Estimated by a model fitted to DFT

ML-predicted r2SCAN+rVV10 gives a film of Hf3AlN(001) on NbP(103) a work of separation of 3.42 J/m². ML-predicted r2SCAN+rVV10 gives a film of Nb3Au(100) on CuScO2(11-20) (remark: this method failed a lab check: work of separation) a work of separation of 2.17 J/m². ML-predicted r2SCAN+rVV10 gives P-3m1 Co2AlSi2(0001) on Fm-3m PbTe(100) (remark: this method failed a lab check: work of separation) a work of separation of 0.84 J/m². ML-predicted r2SCAN+rVV10 predicts that a film of KNdTe2(10-14) on CdTe(110) has a work of separation of 0.41 J/m². ML-predicted r2SCAN+rVV10 gives a film of LaRh2(111) on hexagonal GaN(0001)B (remark: this method failed a lab check: work of separation) a work of separation of 3.6 J/m². ML-predicted r2SCAN+rVV10 gives a film of Cs2PtCl6(110) on K2PtCl6(100) a work of separation of 0.15 J/m². ML-predicted r2SCAN+rVV10 predicts that a film of LiBr(100) on Cu3TaSe4(110) has a work of separation of 0.4 J/m². ML-predicted r2SCAN+rVV10 gives a film of ZnTe(110) on GeS(100) a work of separation of 0.27 J/m². ML-predicted r2SCAN+rVV10 predicts that a film of TaSi2(10-10) on YSi(111) has a work of separation of 2.77 J/m². ML-predicted r2SCAN+rVV10 predicts that a film of Co2Si(001) on CuBSe2(110) (remark: this method failed a lab check: work of separation) has a work of separation of 1.95 J/m². ML-predicted r2SCAN+rVV10 gives a film of KLaO2(0001) on Cu2GeS3(010) a work of separation of 0.35 J/m². ML-predicted r2SCAN+rVV10 predicts that a film of AlAs(110) on Sr2TiO4(001) has a work of separation of 1.1 J/m². ML-predicted r2SCAN+rVV10 predicts that a film of HgF2(110) on Sr2NBr(10-14) has a work of separation of 1.95 J/m². ML-predicted r2SCAN+rVV10 predicts that a film of HfTe3(001) on Y2BiO2(101) has a work of separation of 0.84 J/m². ML-predicted r2SCAN+rVV10 predicts that a film of YSe(100) on Co2MnSn(100) has a work of separation of 2.69 J/m². ML-predicted r2SCAN+rVV10 gives a film of AlB2-type YSi2(10-11) on Pb(111) a work of separation of 1.01 J/m². ML-predicted r2SCAN+rVV10 predicts that Pm-3m FeCo(110) on P63/mmc WS2(0001) (remark: this method failed a lab check: work of separation) has a work of separation of 1.13 J/m². ML-predicted r2SCAN+rVV10 predicts that a film of PrPt2(110) on AlInP2(112) [zincblende (110)] (remark: this method failed a lab check: work of separation) has a work of separation of 2.16 J/m². ML-predicted r2SCAN+rVV10 gives a film of SrMg2Sb2(10-11) on cubic GaN(100) a work of separation of 2.43 J/m². ML-predicted r2SCAN+rVV10 gives Pnma BaCl2(001) on I4/m Ga2Te5(100) a work of separation of 0.24 J/m². ML-predicted r2SCAN+rVV10 predicts that a film of HfW2(100) on B6O(01-12) (remark: this method failed a lab check: work of separation) has a work of separation of 4.85 J/m². ML-predicted r2SCAN+rVV10 gives I4/m Ta4N5(001) on Fm-3m CaTe(100) (remark: this method failed a lab check: work of separation) a work of separation of 0.86 J/m². ML-predicted r2SCAN+rVV10 gives a film of YGe3(010) on NbAu2(10-10) a work of separation of 4.12 J/m². ML-predicted r2SCAN+rVV10 gives Ti(0001) on LaAlO3(11−20) (remark: this method failed a lab check: a work of adhesion's change between two substrates) a work of separation of 2.5 J/m².